Estimated by a model fitted to DFT

Within ML-r2SCAN+rVV10, a Ca(001)/BaF₂(110) stack (remark: this method failed a lab check: a work of adhesion's change between two substrates) is found to have a work of separation W_sep of 0.6 J/m^2.
Pm-3m MgPd(100) on Pnma HfSi(001) was studied in ML-r2SCAN+rVV10, where its work of separation W_sep equals 3.4 J/m^2.